These calculated values have been blurred a little, so none is exact.

For Mg substituting for Ge or Si at the Ge/Si(001) heterointerface (2D concentration of 1.69×10¹⁴ atoms per cm²), the energy relative to the main interface site (in place of Ge, in the first atomic layer of Ge) expected from approximate r2SCAN meta-GGA is 0.4 eV.
Here the segregation energy (from the interior of Si) for As substituting for Ge or Si at the Si0.5Ge0.5/Si(111) heterointerface (2D concentration of 0.65×10¹⁴ atoms per cm²) (remark: the alloy is an ordered stand-in) is given by approximate r2SCAN meta-GGA as about -0.05 eV.
At the approximate r2SCAN+rVV10 with HSE06 band edges level, the electron barrier for TiAl (101)/bixbyite-structured In2O3 (110) (remark: the interface didn't stay intact) is -0.60 eV.
The approximate HSE06 hybrid DFT data give the transition level above valence band (+2/+1) for Al on Hf's site next to W on Hf's site in HfZrO4 (Pc, an ordered alloy) as about 0.77 eV.
For vacancy-assisted diffusion of substitutional Ga on Ru sites in hcp Ru, the activation energy of diffusion at the approximate r2SCAN meta-GGA level of theory is about 4.7 eV.
As for Sb migration by the vacancy mechanism in Ge (Fd-3m, diamond-cubic, on Ge's site, paired with a vacancy of Ge, charge -2, unpaired electrons: 1) (remark: At the lowest form or the saddle a carrier is only weakly bound, and spreads over much of the supercell; The program warned of excitonic_instability at the lowest form or on the highest hop, so an electronic state may not be the lowest), the top of the highest hop in which the guest moves with approximate HSE06 hybrid DFT comes out at about 0.3 eV.
Checked the approximate r2SCAN meta-GGA segregation energy (from the interior of Ge) for substitutional Be on the Ge site at the GaAs/Ge(001) interface (2D concentration of 1.55×10¹⁴ atoms per cm²) and got -0.55 eV.
The approximate HSE06 hybrid DFT data give the segregation energy (from the interior of InP) for N in place of As or P at the interface of In0.5Al0.5As on InP(001) (1.43×10¹⁴ per cm²) as -0.4 eV.
In this work, the binding energy (positive if they attract) (Fermi level at the conduction band's bottom) for a Cr–Ge defect pair (Cr_i–Ge_Si) in Si-I at the approximate HSE06 hybrid DFT level is 0.2 eV.
In the approximate HSE06 hybrid DFT description of interfacial Al occupying Ga or In lattice sites in the In0.25Ga0.75N/GaN(0001) heterostructure (2D concentration of 2.85×10¹⁴ atoms per cm²), the segregation energy (from the interior of In0.25Ga0.75N) is about 0.0 eV.
For a system consisting of the orthorhombic SrBi2Ta2O9 (100)/cubic Cu3NbS4 (100) heterojunction, the approximate r2SCAN+rVV10 with HSE06 band edges valence offset (film less substrate) is -1.30 eV.
In the approximate PBE0 description of a vacancy–Sn defect pair (VIn–SnIn) in bixbyite In2O3 (Ia-3) (remark: the host may rearrange around Sn_In–v_In(+1)), the binding energy (positive if they attract) (Sn_In(+1) + v_In(0) → Sn_In–v_In(+1)) is 0.50 eV.
What does approximate r2SCAN meta-GGA give for the solute-vacancy binding energy (positive if they attract) of vacancy-assisted diffusion of substitutional Si on Rh sites in fcc Rh? about 0.1 eV.
With exchange and correlation described by approximate HSE06 + SOC, the electron barrier from the first layer into the second for Si0.6875Ge0.1875Sn0.125/Si0.25Ge0.75, pseudomorphic on Si0.5Ge0.5(110) is about 0.26 eV.
Note on a S–Mg defect pair (SO–MgZn) in B4 ZnO: binding energy (positive if they attract) (between neutral defects) with approximate HSE06 hybrid DFT is -0.1 eV.
For interfacial Mn occupying Al or Ga lattice sites in the Al0.25Ga0.75N/GaN(0001) heterostructure (2D concentration of 2.85×10¹⁴ atoms per cm²), approximate HSE06 hybrid DFT gives the energy relative to the main interface site (in place of Ga, in the first atomic layer of GaN) as about 0.0 eV.
Result for a Na–Hf defect pair (Na_i–Hf_Si) in alpha-quartz SiO2 (P3221), approximate HSE06 hybrid DFT level, binding energy (positive if they attract) (Hf_Si(0) + Na_i(+1) → Hf_Si–Na_i(+1)): 0.13 eV.
